Surrogate-model predictions

ML-estimated hybrid DFT (HSE06) gives the (Ga_Mg–Ge_Mg) defect complex in magnesium monoxide (remark: shallow levels aren't counted) a transition level above valence band (-1/-2) of 6.23 eV. ML-estimated hybrid DFT (HSE06) predicts that the (Ti_W–Cu_i) defect complex in 2H-tungsten(IV) sulfide (remark: shallow levels aren't counted) has a transition level above valence band (0/-1) of 0.18 eV. ML-predicted hybrid DFT (HSE06) gives Ta on Zn's site next to a vacancy of Ga in InGaZnO4 (P2/m) (an ordered alloy) (remark: shallow levels aren't counted) a transition level above valence band (+1/0) of 0.93 eV. ML-predicted hybrid DFT (HSE06) gives the (Hf_Zn–Nb_Zn) defect complex in zinc monoxide (remark: shallow levels aren't counted) a transition level above valence band (+5/+4) of 0.95 eV. estimated hybrid DFT (HSE06) predicts that In on Zr's site next to Sr on Hf's site in HfZrO4 (Pc) (an ordered alloy) (remark: shallow levels aren't counted) has a transition level above valence band (0/-1) of 0.86 eV. ML-predicted hybrid DFT (HSE06) predicts that the (B_Ga–In_Ga) defect complex in monoclinic gallium sesquioxide (remark: shallow levels aren't counted) has a transition level above valence band (+1/0) of 0.59 eV. ML-estimated hybrid DFT (HSE06) gives the (Se_O–N_i) defect complex in monoclinic hafnium(IV) oxide (P2_1/c, #14) (remark: shallow levels aren't counted) a transition level above valence band (+2/+1) of 1.82 eV. surrogate hybrid DFT (HSE06) predicts that the (Sn_Si–Cu_i) defect complex in disilicon dinitride oxide (Cmc2_1, #36) (remark: shallow levels aren't counted) has a transition level above valence band (+1/-1) of 3.76 eV. estimated hybrid DFT (HSE06) gives the (Fe_La–Zn_La) defect complex in hexagonal lanthanum sesquioxide (remark: shallow levels aren't counted) a transition level above valence band (+2/+1) of 0.7 eV. ML-predicted hybrid DFT (HSE06) predicts that interstitial Cu next to interstitial N in diamond cubic Si (Fd-3m) (remark: shallow levels aren't counted) has a transition level above valence band (+2/+1) of 0.01 eV. estimated hybrid DFT (HSE06) predicts that the (Cl_O–W_Al) defect complex in alpha-aluminum(III) oxide (R-3c, #167) (remark: shallow levels aren't counted) has a transition level above valence band (+2/+1) of 4.58 eV. ML-estimated hybrid DFT (HSE06) gives Si on N's site next to Zn on Ga's site in wurtzite GaN (P63mc) (remark: shallow levels aren't counted) a transition level above valence band (0/-1) of 1.65 eV. ML-hybrid DFT (HSE06) predicts that the (Ti_Zr–W_Zr) defect complex in monoclinic zirconium(IV) oxide (P2_1/c, #14) (remark: shallow levels aren't counted) has a transition level above valence band (0/-1) of 3.8 eV. ML-hybrid DFT (HSE06) gives the (C_O–Mn_i) defect complex in cubic diindium trioxide (remark: shallow levels aren't counted) a transition level above valence band (+8/+6) of 0.76 eV. estimated hybrid DFT (HSE06) gives interstitial C next to interstitial Li in tetragonal SrTiO3 (I4/mcm) (remark: shallow levels aren't counted) a transition level above valence band (+5/+3) of 2.05 eV. ML-predicted hybrid DFT (HSE06) predicts that the (Pt_Ge–Co_i) defect complex in germanium (remark: shallow levels aren't counted) has a transition level above valence band (0/-1) of 0.51 eV. ML-estimated hybrid DFT (HSE06) predicts that the (Sn_Al–Va_Al) defect complex in aluminium nitride (remark: shallow levels aren't counted) has a transition level above valence band (+2/+1) of 0.22 eV. surrogate hybrid DFT (HSE06) predicts that N on P's site next to Sn on Ga's site in zinc-blende GaP (F-43m) (remark: shallow levels aren't counted) has a transition level above valence band (+1/0) of 1.97 eV. ML-predicted hybrid DFT (HSE06) predicts that the (Al_Si–W_Zr) defect complex in zircon (ZrSiO4) (remark: shallow levels aren't counted) has a transition level above valence band (-1/-2) of 5.93 eV. ML-predicted hybrid DFT (HSE06) gives the (Si_N–Fe_i) defect complex in beta-trisilicon tetranitride (P6_3/m, #176) (remark: shallow levels aren't counted) a transition level above valence band (-2/-3) of 5.57 eV. ML-predicted hybrid DFT (HSE06) predicts that As on Si's site next to interstitial Cu in α-quartz SiO2 (P3221) (remark: shallow levels aren't counted) has a transition level above valence band (+2/+1) of 2.25 eV. surrogate hybrid DFT (HSE06) predicts that Li on Zn's site next to interstitial H in zinc-blende ZnS (F-43m) (remark: shallow levels aren't counted) has a transition level above valence band (0/-2) of 2.87 eV. ML-estimated hybrid DFT (HSE06) gives the (In_B–Se_N) defect complex in boron nitride (F-43m, #216) (remark: shallow levels aren't counted) a transition level above valence band (+1/-1) of 5.26 eV. ML-estimated hybrid DFT (HSE06) gives the (Be_Mo–Re_Mo) defect complex in molybdenite (moly disulfide) (P6_3/mmc, #194) (remark: shallow levels aren't counted) a transition level above valence band (0/-1) of 0.18 eV. estimated hybrid DFT (HSE06) predicts that the (S_O–Va_Ge) defect complex in rutile germanium(IV) oxide (P4_2/mnm, #136) (remark: shallow levels aren't counted) has a transition level above valence band (+3/+2) of 0.99 eV. surrogate hybrid DFT (HSE06) predicts that the (Na_Sn–Te_O) defect complex in romarchite (tin(II) oxide) (remark: shallow levels aren't counted) has a transition level above valence band (0/-1) of 0.37 eV. estimated hybrid DFT (HSE06) gives the (Ga_Si–Zn_Si) defect complex in 4H-carborundum (remark: shallow levels aren't counted) a transition level above valence band (0/-1) of 0.41 eV. estimated hybrid DFT (HSE06) gives the (Fe_i–N_i) defect complex in diamond (carbon) (remark: shallow levels aren't counted) a transition level above valence band (0/-1) of 5.22 eV. ML-estimated hybrid DFT (HSE06) predicts that the (Mg_Zn–Va_Zn) defect complex in zinc monoselenide (remark: shallow levels aren't counted) has a transition level above valence band (+1/0) of 0.03 eV. ML-predicted hybrid DFT (HSE06) predicts that the (Re_B–Si_As) defect complex in cubic boron monoarsenide (F-43m, #216) (remark: shallow levels aren't counted) has a transition level above valence band (+1/0) of 1.09 eV. estimated hybrid DFT (HSE06) predicts that Al on Ca's site next to Ti on Ca's site in CaF2 (Fm-3m) (remark: shallow levels aren't counted) has a transition level above valence band (-1/-2) of 9.3 eV. estimated hybrid DFT (HSE06) predicts that the (C_Ga–Hf_Ga) defect complex in gallium monoarsenide (remark: shallow levels aren't counted) has a transition level above valence band (+2/0) of 0.88 eV.